Estimated by a model fitted to DFT

Crystal & Symmetry & System & Functional & Result \\
\hline
SiC & P63mc & Cr_Si with a neighbouring V_Si, q = +3, 4H & estimated HSE06 & hopping barrier for long-range diffusion 5.45 eV \\
monoclinic ZrO2 & - & Ga_Zr-N_i pair & ML-predicted HSE06 & binding energy of the pair in charge state 0 1.08 eV \\